Crystal & Symmetry & Functional & Predicted energy band gap [eV] \\
\hline
YNbO4 & Pmmn & ML-r²SCAN & 3.89 \\